| Compound | Symmetry | Method | Hole mass [m_e] |
|---|---|---|---|
| Rb2NaUBr6 | P21/c | ML-r2SCAN+U+rVV10 | 32.3 |